{"compound": "SrPt", "space_group": "Cmcm", "system": "neutral Va_{Pt}, platinum chemical potential at its upper limit", "method": "ML-r2SCAN", "formation energy E_f [eV]": 1.26}
{"compound": "Pt2Ti5N4", "space_group": "P-3m1", "method": "ML-r2SCAN", "predicted energy band gap [eV]": 0.00}
{"compound": "In0.9375Ga0.0625As/In0.9375Ga0.0625As0.1875P0.8125 heterojunction, (001) orientation, at the in-plane lattice constant of InP", "method": "ML-HSE06+SOC", "remark": "this method failed a lab check", "valence-band offset (In0.9375Ga0.0625As minus In0.9375Ga0.0625As0.1875P0.8125) [eV]": 0.46}
{"compound": "melt-quenched amorphous S67As19Ga14", "method": "an ML model of a learned potential", "density ρ [g/cm³]": 2.89}
{"compound": "Fm-3m LaSe(100) on R-3m NaInSe2(11-20), lattice match 2", "method": "ML-r2SCAN+rVV10", "remark": "this method failed a lab check", "interfacial work of separation [J/m²]": 1.14}
{"compound": "Li2InAlTe4", "space_group": "I-4", "method": "ML-r2SCAN", "mean κ_lat at room temperature with no phonon–isotope scattering (r2SCAN phonon BTE) [W/(m K)]": 4.8}
{"compound": "NaGaSe2", "space_group": "I-42d", "system": "Ni_{Ga}, at the defect's most favorable μ limit", "method": "ML-r2SCAN with HSE06 band edges", "remark": "further charges may be stable", "midgap formation energy [eV]": 0.70}
{"compound": "Nd4O4S3", "space_group": "Amm2", "system": "(013) face, from the bulk band edges", "method": "ML-r2SCAN", "remark": "4f levels left out", "ionization energy [eV]": 5.12}
{"compound": "Al2Ti3Si", "space_group": "R-3m", "method": "ML-r2SCAN", "plasma energy ħω_p [eV]": 3.43}
{"compound": "SrCaAs2O7", "space_group": "Pnma", "system": "Ca migration by the vacancy mechanism, charge: 2, path: the easiest", "method": "ML-r2SCAN on a learned potential's paths", "activation barrier for hopping [eV]": 1.46}
{"compound": "C19H17Cl2PPd", "space_group": "P-1", "method": "ML-r2SCAN+rVV10", "predicted energy band gap [eV]": 2.61}
{"compound": "Ge in Ni at 750 K", "method": "ML-r2SCAN", "grain boundary segregation free energy [eV]": -0.37}
{"compound": "Mg2RhGa", "space_group": "P6_3/mmc", "method": "ML-r2SCAN", "formation energy from the elements [eV per atom]": -0.49}
{"compound": "LaY5Al4", "space_group": "P4/mmm", "method": "ML-r2SCAN", "plasma energy ħω_p [eV]": 2.79}
{"compound": "Mo3Bi/HfO2 stack", "method": "ML-r2SCAN", "remark": "a learned potential made the glass", "unrelaxed work of separation [J/m²]": 0.52}
{"compound": "Cu2GaO4", "space_group": "Imma", "method": "ML-r2SCAN+U", "average electron effective mass [m0]": 1.76}
{"compound": "Ni", "space_group": "Fm-3m", "system": "dilute La solute", "method": "ML-r2SCAN", "heat of solution with respect to the pure elemental solute [eV]": 2.21}
{"compound": "Zn2NbPO7", "space_group": "C2", "method": "ML-r2SCAN", "effective mass (holes) [m0]": 2.36}
{"compound": "Ga3SiSnTe3Se", "space_group": "R3m", "method": "ML-r2SCAN+D4", "bulk modulus B_0 [GPa]": 26.9}
{"compound": "Pb3In2Au7", "space_group": "I4/mmm", "system": "(101) face", "method": "ML-r2SCAN", "E_vac − E_F [eV]": 4.26}
{"compound": "Pnma Sb2Se3(100) with a P2_1/c BaO2H2(10-1) overlayer", "method": "ML-r2SCAN+rVV10 with HSE06 band edges", "valence-band offset (BaO2H2 minus Sb2Se3) [eV]": -1.51}
{"compound": "Ba4FeCuF14", "space_group": "C2/c", "method": "ML-r2SCAN", "average electron effective mass [m0]": 17.1}
{"compound": "BaDy2O4", "space_group": "Fd-3m", "method": "ML-HSE06", "high-frequency dielectric constant ε_∞": 3.48}
{"compound": "NaLaCN·2H2O", "space_group": "C2/c", "method": "ML-r2SCAN+rVV10", "average electron effective mass [m0]": 3.1}